SnZnSe₂ (space group P31m), neutral vacancy on the Sn sublattice, Sn-rich
functional: ML-r2SCAN+rVV10
energy of formation: 0.88 eV

Ca₂NiTa₂O₈ (space group I4cm), neutral vacancy on the O sublattice, O-rich
functional: ML-r2SCAN+U
energy of formation: 5.67 eV

LiZr₃₂Sc₇N₄₀ (space group Cmcm), neutral vacancy on the N sublattice, N-rich
functional: ML-r2SCAN
energy of formation: 2.31 eV

Mn₂Co₃ (space group P4₁32), neutral vacancy on the Mn sublattice, Mn-rich
functional: ML-r2SCAN
energy of formation: 1.84 eV

Ca₂ZnIn₄Ag₂S₁₀ (space group P1), neutral vacancy on the Zn sublattice, Zn-rich
functional: ML-r2SCAN
energy of formation: 3.53 eV

Hf₂ZrTaN (space group P4/mmm), neutral vacancy on the N sublattice, N-rich
functional: ML-r2SCAN
energy of formation: 4.25 eV

Li2V3Se4 (space group P-1), neutral Se vacancy, Se-rich
functional: ML-r2SCAN
energy of formation: 3.98 eV

TaNiP₂ (space group Pnma), neutral vacancy on the Ta sublattice, Ta-rich
functional: ML-r2SCAN
energy of formation: 2.95 eV

Bi₃YTe₆ (space group R3m), neutral vacancy on the Te sublattice, Te-rich
functional: ML-HSE06+D3
energy of formation: 1.96 eV

inverse perovskite Ba₃GeO (space group Pnma), neutral vacancy on the Ge sublattice, Ge-rich
functional: ML-r2SCAN
energy of formation: 2.89 eV

Cu2MoO5 (space group C2/m), neutral O vacancy, O-rich
functional: ML-r2SCAN
energy of formation: 2.48 eV

Ta₂Ga₁₀Co₅Tc₄Ir₃ (space group P4/mmm), neutral vacancy on the Ir sublattice, Ir-rich
functional: ML-r2SCAN
energy of formation: 0.78 eV

Ag₂CdSnTe₄ (space group I4̄2m), neutral vacancy on the Te sublattice, Te-rich
functional: ML-r2SCAN+rVV10
energy of formation: 1.58 eV

CaHfSi3O9 (space group R-3), neutral O vacancy, O-rich
functional: ML-r2SCAN
energy of formation: 6.14 eV

Li₃InGa₂Se₆ (space group I4̄), neutral vacancy on the Li sublattice, Li-rich
functional: ML-r2SCAN
energy of formation: 3.36 eV

Ca₂Al₁₃Pd₄₃ (space group Cmmm), neutral vacancy on the Al sublattice, Al-rich
functional: ML-r2SCAN
energy of formation: 3.45 eV